# Values estimated by a neural network for materials that may not exist

[ML-r2SCAN meta-GGA] LaTa2SnGe6 (Cmmm): zero-point energy correction = 27.6 meV/atom